Machine-learning estimates, not calculations

formula & theory & remark & interfacial work of separation [J/m2] \\
\hline
P6/mmm LaZn$_5$(0001) with an I4/mcm TiSb$_2$(101) overlayer & estimated r2SCAN+rVV10 & - & 1.96 \\
Fm-3m TiC(100) on Pnma PbBr2(001) & estimated r2SCAN+rVV10 & this method failed a lab check: work of separation & 0.43 \\
Cmcm Hf$_3$AlN(001) with a P6$_3$/mmc Lu(10$\bar{1}$0) overlayer & estimated r2SCAN+rVV10 & - & 3.09 \\
Pnnm InS(101) with an Immm Li$_2$PdO$_2$(001) overlayer & estimated r2SCAN+rVV10 & - & 0.55 \\